Al0.5Ga0.5N/In0.3125Al0.625Ga0.0625N on In0.125Al0.875N(10−10); ML-HSE06 + spin-orbit coupling (remark: this method failed a lab check); ΔEc (In₀.₃₁₂₅Al₀.₆₂₅Ga₀.₀₆₂₅N relative to Al₀.₅Ga₀.₅N) -0.84 eV
GaAs/In₀.₀₆₂₅Al₀.₇₅Ga₀.₁₈₇₅As₀.₈₁₂₅P₀.₁₈₇₅ heterojunction on a (001) AlP substrate; ML-HSE06 + spin-orbit coupling (remark: this method failed a lab check); ΔEc (In₀.₀₆₂₅Al₀.₇₅Ga₀.₁₈₇₅As₀.₈₁₂₅P₀.₁₈₇₅ relative to GaAs) -0.32 eV